These calculated values have been blurred a little, so none is exact

compound & case & method & remark & defect-pair binding energy for S_O(0) + Li_i(0) → S_O–Li_i(0) [eV] \\
\hline
baddeleyite-type HfO2 & interstitial Li atom and S occupying one O site side by side & approximate HSE06 & some electrons of S_O–Li_i(0) may be the host's own; a level of S_O–Li_i may be missing & 0.15 \\